Properties predicted by machine learning for real and hypothetical materials

[ML-DFT-r2SCAN] Hf₃BN₅ (Pnma, no. 62), neutral N-site vacancy (V_N), N-rich chemical potentials: E_form = 3.03 eV
[ML-r2SCAN with HSE06 band edges] TiB/ZnO(0001̄) interface (remark: this method failed a lab check): electron injection barrier = -0.09 eV
[ML-DFT-r2SCAN] AcScB₂O₆ (R3̄, no. 148), (0001) facet: surface energy per unit area = 1.10 J/m^2
[ML-DFT-r2SCAN] a-HfSiO₄ covered by crystalline Nb₃MoN₄, with 7 O/nm² at the interface (remark: a learned potential made the glass; this method failed a lab check): effective metal work function = 5.73 eV
[ML-DFT-PBEsol] MnRh₂Si (Fm3̄m, no. 225): ΔE_f = -0.50 eV per atom
[ML-r2SCAN with HSE06 band edges] ZrCr2 on Ge(001) (remark: this method failed a lab check): electron injection barrier = 0.45 eV
[ML-DFT-r2SCAN] Ni2In3 on F-terminated diamond(110): interfacial energy γ = -4.01 J/m^2
[ML-DFT-r2SCAN] Sc₃YO₆ (Ia3̄, no. 206): electron band mass = 1.06 m₀
[ML-r2SCAN+rVV10] Ra3PbO5 (P4/ncc), (101) surface: surface energy per unit area = 0.73 J/m^2
[ML-DFT-r2SCAN] HfGa₂O₅ (Cmc2₁, no. 36): hole effective mass = 2.89 m₀
[ML-r2SCAN with HSE06 band edges] YScO3 (P63cm), Pd on Sc's site, in the growth that favours it most (remark: further charges may be stable): formation energy ΔE_f with the Fermi level at the center of the bandgap = 1.09 eV
[ML-DFT-r2SCAN] Ca2PtTa8 (P4/mmm): bulk modulus = 102 GPa
[ML-DFT-r2SCAN] Pt₂In₂Zn₃Nb₂Zr₃ (Cmmm, no. 65): ΔE_f = -0.52 eV per atom
[ML-r2SCAN with HSE06's shift] germanium-tellurium-selenium glass (57 at.% Ge, 24 at.% Te and 19 at.% Se) (remark: a learned potential made the glass; this method failed a lab check): estimated optical band gap (Tauc) = 0.42 eV
[ML-DFT-r2SCAN] BaNa₂O (I4/mmm, no. 139): bulk modulus = 14.9 GPa
[ML-DFT-r2SCAN] Ga₈CdZnSb₈Se₂ (Pm, no. 6), temp. 300 K: κ_L (isotopically pure) = 8.4 W/(m K)
[ML-DFT-r2SCAN] SrLaSi₄Pd₂Au₂ (Cmm2, no. 35): plasma frequency = 4.42 eV
[ML-DFT-r2SCAN] Pt₂Ni₂H (P4/mmm, no. 123): plasma frequency = 5.99 eV
[ML-r2SCAN+rVV10 with HSE06 band edges] Bi(0001)–LaAlO₃(101̄4) interface: electron injection barrier = 1.85 eV
[ML-r2SCAN+U] La2CrSbO7 (Imma): electron band mass = 0.70 m₀
[ML-r2SCAN with HSE06 band edges] ErPt₂/GaAs(100) interface (remark: this method failed a lab check; 4f levels left out): electron injection barrier = 0.41 eV
[ML-r2SCAN+rVV10] YO4F (Pbca): hole effective mass = 4.6 m₀
[ML-r2SCAN+rVV10 with HSE06 band edges] In₃AgP₂Se₂ (P4̄m2, no. 115), Y replacing Ag (Y_Ag) (remark: further charges may be stable): (+1/0) CTL above the VBM = 0.92 eV
[ML-r2SCAN+rVV10, from the Fermi surface] Li2Pd (P6/mmm): directionally averaged Drude plasma energy = 6.12 eV
[ML-r2SCAN+rVV10] tetragonal ZrO₂(001)/tetragonal SnO₂(110) interface (remark: this method failed a lab check): work of interfacial separation = 1.55 J/m^2
[ML-DFT-r2SCAN] TaB3 (C2/m), (001) surface: workfunction = 6.26 eV
[ML-DFT-r2SCAN] (Al₀.₈Bi₀.₂)₂O₃ glass (remark: a learned potential made the glass): DC dielectric constant = 11.8
[ML-r2SCAN+rVV10] Si₁₉Nb₁₁.₁Bi₁.₆O₆₈.₃ glass (remark: a learned potential made the glass): mass density ρ_m = 3.17 g/cm³
[ML-r2SCAN+rVV10 with HSE06 band edges] P42/nmc HgI2(001) on P4/ncc Sr3SiO5(101): valence band offset of HgI₂ with respect to Sr₃SiO₅ = 0.17 eV
[ML-r2SCAN with HSE06 band edges] BiVO4 (I41/a), Pb on Bi's site, in the growth that favours it most (remark: further charges may be stable): formation energy ΔE_f with the Fermi level at the center of the bandgap = 0.40 eV
[ML-DFT-r2SCAN] Li₃Ni₅H₇Pd₃Pt₆ (Cmmm, no. 65): bulk modulus = 169 GPa
[ML-DFT-HSE06] Ag₂Tl₂GeTe₄ (Fmm2, no. 42): estimated bandgap energy = 0.61 eV